Machine-learning estimates, not calculations

K(110) coating on YSi(010) (CrB type) by surrogate r2SCAN+rVV10 (remark: this method has passed no lab check, and failed one on pairs that react) => reversible work per unit area to separate the interface into two free surfaces 0.6 J m-2
Fm-3m Au(110) on P63/mmc C(0001) by surrogate r2SCAN+rVV10 => work per unit area to separate the interface into two free surfaces 0.5 J m-2
Pnma Pd3B(001) on I-42d ZnGeAs2(100) by surrogate r2SCAN+rVV10 (remark: this method failed a lab check: work of separation) => work per unit area to separate the interface into two free surfaces 1.9 J m-2
Fm-3m Co(100) on Cmcm ScGe2(021) by surrogate r2SCAN+rVV10 => work per unit area to separate the interface into two free surfaces 3.2 J m-2
Sc(0001) on TaN(11−20) (ε-TaN structure) by surrogate r2SCAN+rVV10 (remark: this method has passed no lab check, and failed one on pairs that react) => reversible work per unit area to separate the interface into two free surfaces 3.9 J m-2
CaO(100) with a Rb2O(110) overlayer by surrogate r2SCAN+rVV10 => work per unit area to separate the interface into two free surfaces 0.5 J m-2
P63/mmc Ti3AlC2(0001) on P63mc BeO(0001)B by surrogate r2SCAN+rVV10 (remark: this method failed a lab check: work of separation) => work per unit area to separate the interface into two free surfaces 2.9 J m-2
Ag2F(10-10) with a PtCoO2(0001) overlayer by surrogate r2SCAN+rVV10 => work per unit area to separate the interface into two free surfaces 2.9 J m-2
ZrRh3(111) with a NiAl(110) overlayer by surrogate r2SCAN+rVV10 => work per unit area to separate the interface into two free surfaces 4 J m-2
AlB2(0001) with a HgIn(01-12) overlayer by surrogate r2SCAN+rVV10 => work per unit area to separate the interface into two free surfaces 1.4 J m-2
InSe(0001) (P6_3/mmc) with a Be2C(111) overlayer by surrogate r2SCAN+rVV10 => work per unit area to separate the interface into two free surfaces 0.3 J m-2
Pt3Sn(111) coating on PdCoO2(01−12) (delafossite type) by surrogate r2SCAN+rVV10 (remark: this method has passed no lab check, and failed one on pairs that react) => reversible work per unit area to separate the interface into two free surfaces 1.8 J m-2